{"compound": "Ca₂FeMo(PO₄)₂F₂", "space_group": "P1̄, #2", "method": "ML-r²SCAN+U", "effective hole mass [m_e]": 22.4}
{"compound": "Fr₃UIn₂Ni₂F₁₈", "space_group": "P1̄, #2", "method": "ML-r²SCAN+U", "effective hole mass [m_e]": 46}
{"compound": "NaLiC₂O₄·8H₂O", "space_group": "P1̄, #2", "method": "ML-r²SCAN+rVV10", "effective hole mass [m_e]": 22.6}
{"compound": "CdC₄HO₄N₃·2H₂O", "space_group": "P2₁/c, #14", "method": "ML-r²SCAN+rVV10", "effective hole mass [m_e]": 6.8}
{"compound": "CuMn₂V₃(PO₄)₆", "space_group": "P1, #1", "method": "ML-r²SCAN+U", "effective hole mass [m_e]": 19.7}
{"compound": "Na₆TaSbS₈", "space_group": "P4̄, #81", "method": "ML-r²SCAN+rVV10", "effective hole mass [m_e]": 3.4}
{"compound": "BiNiO(AsO₄)", "space_group": "P1̄, #2", "method": "ML-r²SCAN", "effective hole mass [m_e]": 4.5}
{"compound": "LiTbO₂", "space_group": "I4₁/amd, #141", "method": "ML-r²SCAN", "effective hole mass [m_e]": 1.35}